Machine-learning estimates, not calculations

Within ML-r2SCAN+rVV10, a film of Pm-3m TbMg (111) on Fd-3m ZrW2 (111) is found to have a W_sep of 3.93 J m-2.
Within ML-r2SCAN+rVV10, a film of P6/mmm ScB2 (10-11) on Fd-3m C (110) (remark: this method failed a lab check: work of separation) is found to have a W_sep of 3.94 J m-2.
a film of Fm-3m LaN (100) on P-4m2 AlInAs2 (001) [zincblende (100)] was studied in ML-r2SCAN+rVV10, where its W_sep equals 1 J m-2.
Within ML-r2SCAN+rVV10, a film of P4/mmm CuAu (001) on P42/nmc HgI2 (001) (remark: this method failed a lab check: work of separation) is found to have a W_sep of 1.27 J m-2.
Pb (001) deposited on quartz-type SiO2 (0001) was studied in ML-r2SCAN+rVV10 (remark: this method failed a lab check: a work of adhesion's change between two substrates), where its W_sep equals 0.27 J m-2.
Within ML-r2SCAN+rVV10, a film of P6/mmm FeSn (20-21) on P-3m1 SrZn2As2 (10-11) (remark: this method failed a lab check: work of separation) is found to have a W_sep of 0.88 J m-2.
a film of P4/mmm FePt (100) on I41/amd WB (001) was studied in ML-r2SCAN+rVV10, where its W_sep equals 4.82 J m-2.
Zn (0001) deposited on ZrC (110) was studied in ML-r2SCAN+rVV10 (remark: this method has passed no lab check, and failed one on pairs that react), where its W_sep equals 2.94 J m-2.
Within ML-r2SCAN+rVV10, I4/mcm W5Si3(110) on P-6m2 WN(0001) is found to have a W_sep of 6.04 J m-2.
a film of I4/m Ta4N5 (001) on I4/mcm Hf2Si (001) was studied in ML-r2SCAN+rVV10, where its W_sep equals 3.97 J m-2.
Within ML-r2SCAN+rVV10, a film of Pm-3n Mo3Ga (100) on Fm-3m HoS (100) is found to have a W_sep of 2.11 J m-2.
a film of P63/mmc Os (10-11) on Pna21 ZnSiN2 (010) was studied in ML-r2SCAN+rVV10 (remark: this method failed a lab check: work of separation), where its W_sep equals 3 J m-2.